The ML-estimated melting point of Fe1.11Te0.9Se0.1 (P4/nmm) at room temperature is 1000 K.